Machine-learning estimates, not calculations

With estimated r2SCAN+rVV10, we obtain for BaSrTi$_2$O$_6$(110) [I4mm] [perovskite (100)] with a CoGa(110) [Pm-3m] overlayer (remark: this method failed a lab check: work of separation) a work of interfacial separation of 1.5 J m⁻². With estimated r2SCAN+rVV10, we obtain for TaAs$_2$(10-1) [C2/m] with a Nb$_5$Se$_4$(110) [I4/m] overlayer a work of interfacial separation of 1 J m⁻². Calculations on RuAl$_2$(001) [Fddd] with a Ca(100) [Fm-3m] overlayer with estimated r2SCAN+rVV10 (remark: this method failed a lab check: work of separation) yield a work of interfacial separation of 2 J m⁻². Calculations on Co$_2$FeAl(111) [Fm-3m] with a W(110) [Im-3m] overlayer with estimated r2SCAN+rVV10 yield a work of interfacial separation of 5.1 J m⁻². With estimated r2SCAN+rVV10, we obtain for CaSO$_4$(010) [Cmcm] with a TaP(001) [I4$_1$md] overlayer (remark: this method failed a lab check: work of separation) a work of interfacial separation of 0.9 J m⁻². Calculations on Pd(110) [Fm-3m] with a MoO$_2$(100) [P4$_2$/mnm] overlayer with estimated r2SCAN+rVV10 yield a work of interfacial separation of 1.7 J m⁻². Calculations on ZrSi$_2$(010) [Cmcm] with a HoTl(100) [Pm-3m] overlayer with estimated r2SCAN+rVV10 yield a work of interfacial separation of 3.7 J m⁻². With estimated r2SCAN+rVV10, we obtain for CuS(0001) [P6$_3$/mmc] with an Ir(100) [Fm-3m] overlayer a work of interfacial separation of 2.5 J m⁻². Calculations on Bi$_2$OS$_2$(001) [P4/nmm] with a ZrPtGe(100) [Pnma] overlayer with estimated r2SCAN+rVV10 (remark: this method failed a lab check: work of separation) yield a work of interfacial separation of 2.9 J m⁻². Calculations on RuAl(110) [Pm-3m] with a LiTl(110) [Pm-3m] overlayer with estimated r2SCAN+rVV10 yield a work of interfacial separation of 2.4 J m⁻². With estimated r2SCAN+rVV10, we obtain for PbSe(100) [Fm-3m] with a KF(100) [Fm-3m] overlayer a work of interfacial separation of 0.3 J m⁻². Calculations on Pr$_2$O$_3$(0001) [P-3m1] with a Bi$_2$Ti$_4$O$_{11}$(20-1) [C2/c] overlayer with estimated r2SCAN+rVV10 yield a work of interfacial separation of 1.1 J m⁻². With estimated r2SCAN+rVV10, we obtain for SrGa$_4$(112) [I4/mmm] with a CuSe$_2$(010) [Pnnm] overlayer a work of interfacial separation of 1.1 J m⁻². With estimated r2SCAN+rVV10, we obtain for P63/mmc Ti(0001) on Pnnm CaCl2(100) (remark: this method failed a lab check: work of separation) a work of interfacial separation of 1 J m⁻². Calculations on La(111) [Fm-3m] with a NbB$_2$(11-20) [P6/mmm] overlayer with estimated r2SCAN+rVV10 yield a work of interfacial separation of 3.4 J m⁻². With estimated r2SCAN+rVV10, we obtain for Cs$_2$TeBr$_6$(100) [Fm-3m] with a PdCu$_3$(100) [Pm-3m] overlayer (remark: this method failed a lab check: work of separation) a work of interfacial separation of 0.4 J m⁻². Calculations on the Cu(001)/Sr-terminated SrVO$_3$(001) interface with estimated r2SCAN+rVV10 (remark: this method has passed no lab check, and failed one on pairs that react) yield a work of separation (WoS) of 1 J m⁻². Calculations on Ta(100) [Im-3m] with a Cu(110) [Fm-3m] overlayer with estimated r2SCAN+rVV10 yield a work of interfacial separation of 4.1 J m⁻². Calculations on Mo(100) deposited on RbLaS2(0001) with estimated r2SCAN+rVV10 (remark: this method failed a lab check: work of separation) yield a work of interfacial separation of 0.2 J m⁻². With estimated r2SCAN+rVV10, we obtain for P3112 V6C5(0001) on Fm-3m ThSe(100) a work of interfacial separation of 2.9 J m⁻². Calculations on BAs(110) [F-43m] with a TmIn$_3$(100) [Pm-3m] overlayer with estimated r2SCAN+rVV10 (remark: this method failed a lab check: work of separation) yield a work of interfacial separation of 1.6 J m⁻². With estimated r2SCAN+rVV10, we obtain for VNi$_3$(001) [I4/mmm] with a Zr$_9$S$_2$(001) [I4$_1$/amd] overlayer a work of interfacial separation of 4.3 J m⁻². Calculations on Pnma IrGe(001) on I41/amd Sn(110) with estimated r2SCAN+rVV10 yield a work of interfacial separation of 1.8 J m⁻². Calculations on Nb$_3$Se$_4$(10-10) [P6$_3$/m] with a NbAs$_2$(20-1) [C2/m] overlayer with estimated r2SCAN+rVV10 yield a work of interfacial separation of 1.5 J m⁻². Calculations on PtO$_2$(100) [Pnnm] with a ZnGeAs$_2$(110) [I-42d] overlayer with estimated r2SCAN+rVV10 yield a work of interfacial separation of 2.2 J m⁻². Calculations on PdSb$_2$(100) [Pa-3] with a NbN(10-10) [P-6m2] overlayer with estimated r2SCAN+rVV10 yield a work of interfacial separation of 0.9 J m⁻². With estimated r2SCAN+rVV10, we obtain for SrTe(100) [Fm-3m] with a FeNi$_3$(100) [Pm-3m] overlayer (remark: this method failed a lab check: work of separation) a work of interfacial separation of 1.3 J m⁻². Calculations on Fm-3m TiC(100) on Immm V3B4(110) with estimated r2SCAN+rVV10 yield a work of interfacial separation of 3.7 J m⁻². With estimated r2SCAN+rVV10, we obtain for CsAu(100) [Pm-3m] with a ZnTe(100) [F-43m] overlayer a work of interfacial separation of 1.2 J m⁻². Calculations on LaCd(110) [Pm-3m] with a Cu(111) [Fm-3m] overlayer with estimated r2SCAN+rVV10 yield a work of interfacial separation of 2.5 J m⁻². With estimated r2SCAN+rVV10, we obtain for TiGe$_2$(111) [Fddd] with a Ca(100) [Fm-3m] overlayer a work of interfacial separation of 2.2 J m⁻². Calculations on the Ca(111)/Mo-terminated Mo$_2$B(001) interface with estimated r2SCAN+rVV10 (remark: this method has passed no lab check, and failed one on pairs that react) yield a work of separation (WoS) of 2.3 J m⁻².